formula & symmetry & system & theory & remark & result \\
\hline
Ac$_{2}$MoO$_{6}$ & P321, #150 & - & ML-DFT (r2SCAN) & - & estimated band gap 2.80 eV \\
a-Hf$_{0.38}$Ti$_{0.34}$Al$_{0.17}$Si$_{0.11}$O$_{1.915}$ & - & - & ML-r²SCAN with HSE06's shift & a learned potential made the glass; this method failed a lab check & estimated Tauc gap 4.32 eV \\
BaIr2Cu2 & Fddd & - & ML-DFT (r2SCAN) & - & ω$_{p}$ 2.14 eV \\
rhombohedral Sb$_{2}$S$_{3}$(0001) with a cubic GaP(111)A overlayer, fit 2 & - & - & ML-r²SCAN+rVV10 with HSE06 band edges & - & E$_{v}$(GaP) - E$_{v}$(Sb$_{2}$S$_{3}$) 0.36 eV \\
MgTe$_{0.25}$S$_{0.75}$/In$_{0.125}$Al$_{0.1875}$Ga$_{0.6875}$As heterostructure on InP(001) & - & - & ML-HSE06 + SOC & this method failed a lab check & E$_{v}$(MgS$_{0.75}$Te$_{0.25}$) - E$_{v}$(In$_{0.125}$Al$_{0.1875}$Ga$_{0.6875}$As) -1.30 eV \\
Li$_{2}$Cd$_{2}$S$_{3}$(0001) slab & R$\bar{3}$m, #166 & - & ML-r²SCAN+rVV10 & - & ionisation energy 4.67 eV \\
Cu$_{3}$Zn$_{2}$O$_{5}$ & P2, #3 & - & ML-DFT (r2SCAN) & - & ion-clamped dielectric constant (r²SCAN) 6.66 \\
Rb$_{4}$ScInS$_{5}$ & Imm2, #44 & - & ML-r²SCAN+rVV10 & - & estimated band gap 2.79 eV \\
cubic NaCl(100)/hexagonal CdSe(11$\bar{2}$0) stack & - & - & ML-r²SCAN+rVV10 & this method failed a lab check & work of separation per unit area 0.23 J m-2 \\
amorphous Si80Bi20 oxide & - & - & ML-r²SCAN with HSE06's shift & a learned potential made the glass; this method failed a lab check & estimated Tauc gap 4.90 eV \\
Tb$_{6}$HgTe$_{4}$ & C2/m, #12 & neutral Te vacancy defect, Te-rich & ML-r²SCAN+rVV10 & - & formation enthalpy 4.34 eV \\
YScGe & P$\bar{6}$2m, #189 & - & ML-DFT (r2SCAN) & - & estimated band gap 0.00 eV \\